ML estimates

According to ML-r2SCAN, Fe3As2O8 (P2_1/c, No. 14) has an enthalpy of formation of -1.43 eV per atom.
According to ML-r2SCAN, NbTi4La3Ba3O18 (P-1, No. 2) has an enthalpy of formation of -3.48 eV per atom.
At the ML-r2SCAN level, Cu4Ti3Ge2 (P-62m, No. 189) shows an enthalpy of formation of -0.38 eV per atom.
According to ML-r2SCAN, HgHf2 (I4/mmm, No. 139) has an enthalpy of formation of -0.16 eV per atom.
At the ML-r2SCAN level, Al8Y (I4/mmm, No. 139) shows an enthalpy of formation of -0.10 eV per atom.
According to ML-HSEsol, In8HgCu7Te16 (I-4, No. 82) has an enthalpy of formation of -0.34 eV per atom.
According to ML-r2SCAN, Ga3Al8La2Si7 (Fmmm, No. 69) has an enthalpy of formation of -0.12 eV per atom.
According to ML-r2SCAN, In2AuY (I4/mmm, No. 139) has an enthalpy of formation of -0.62 eV per atom.
According to ML-r2SCAN, Ga4Fe8WV3 (Pm-3m, No. 221) has an enthalpy of formation of -0.09 eV per atom.
At the ML-r2SCAN level, SnNi8Cd2Ge (R3m, No. 160) shows an enthalpy of formation of -0.05 eV per atom.
At the ML-LDA level, Hf3TeSe2O3 (P3m1, No. 156) shows an enthalpy of formation of -2.42 eV per atom.
According to ML-r2SCAN, In12SbP3Ir2 (Cmmm, No. 65) has an enthalpy of formation of -0.16 eV per atom.